A fitted model's guesses for possibly hypothetical materials (not simulated directly)

ML-r2SCAN run on Rh5Zn2B (Pbam) finished: plasma frequency = 3.55 eV
ML-r2SCAN+rVV10 run on TcAg2CsBr8 (No. 2) finished: plasma frequency = 0.97 eV
ML-r2SCAN run on Ta4CN3 (No. 187) finished: plasma frequency = 3.84 eV
ML-r2SCAN run on Ti3Si4 (No. 65) finished: plasma frequency = 3.13 eV
ML-r2SCAN run on Pt4InY (No. 123) finished: plasma frequency = 4.84 eV
ML-r2SCAN run on SnAuMgLi (No. 216) finished: plasma frequency = 4.04 eV
ML-r2SCAN run on BiAlCa2N (No. 123) finished: plasma frequency = 3.83 eV
ML-r2SCAN run on CsBaGeB2Pd13 (No. 47) finished: plasma frequency = 3.12 eV
ML-r2SCAN run on NiTaAl2 (No. 123) finished: plasma frequency = 4.70 eV
ML-r2SCAN run on BiSn8Pu2 (No. 123) finished: plasma frequency = 3.12 eV
ML-r2SCAN run on Ru7BiNi7Co (No. 38) finished: plasma frequency = 3.00 eV
ML-r2SCAN run on Ti4Fe7Si (P-3m1) finished: plasma frequency = 2.64 eV